Properties predicted by machine learning for materials that may not exist (not simulated directly).

1. BiCuTe₃ (bismuth copper telluride) (R3m), (0001) facet: ML-r2SCAN+rVV10 surface energy 0.2 J/m²
2. AlGaN₂(100) [wurtzite (11-20)]/ZnAl₂S₄(100) junction: ML-r2SCAN+rVV10 with HSE06 band edges valence offset (film less substrate) 0.1 eV
3. melt-quenched amorphous silicon aluminum lanthanum oxide (Si₀.₆₃Al₀.₂₇La₀.₁O₁.₈₁₅): ML-r²SCAN (remark: a learned potential made the glass) formation energy -3.0 eV/atom
4. amorphous SiO₂/HfO₂ stack with an oxide layer whose cations are 50% indium and 50% magnesium: ML-r²SCAN (remark: a learned potential made the glass; this method failed a lab check; the HfO2 is largely crystalline) threshold shift -0.27 V
5. Nb₃Al₂SnBC₃ (P6₃/mmc): ML-r²SCAN phonon-limited resistivity at 300 K 22 μΩ cm
6. scandium disilicate (Sc₂Si₂O₇) (P2₁/c), (010) facet: ML-r2SCAN+rVV10 ionization energy 7.6 eV
7. barium tantalum oxynitride (BaTaO₂N) (C2/c): ML-r2SCANh formation energy -2.6 eV per atom
8. Pt₃Sn(111)/LiCl(001) (rock salt structure) interface: ML-r2SCAN+rVV10 with HSE06 band edges electron barrier 4.6 eV